Surrogate-model predictions

zircon-type HfSiO4 [I41/amd], migration of the nitrogen interstitial, q=-1
functional: ML-predicted r2SCAN
migration barrier: 1.14 eV